Estimates, from a fitted model

ML-estimated highest Raman-active frequency [cm⁻¹]
B$_{6}$FeH$_{2}$O$_{11}$, 2300
KMnS4, 480
LaNb$_{0.2}$Sb$_{0.8}$O$_{4}$, 790
Ho$_{2}$Te$_{3}$ (diholmium tritelluride), 160
CaH$_{4}$Br$_{2}$O$_{2}$, 2700
CrS$_{0.85}$Sb$_{0.15}$ (P6$_{3}$/mmc, #194), 370
Li$_{9}$Mn$_{3}$Ge$_{2}$H$_{23}$, 1600
GdCo3(SmO3)4, 660
Nd$_{2}$TiCoO$_{6}$ (P2$_{1}$/c, #14), 700
HfFeBi$_{0.74}$Sm$_{0.26}$PbO$_{6}$, 700
NaAlAg$_{2}$CO$_{5}$, 1500
CsFeAs, 290
V2Cu0.017Ni0.833Se4, 300
MgSb$_{2}$Si, 360
EuTa6, 200
CuS$_{2}$Cl, 430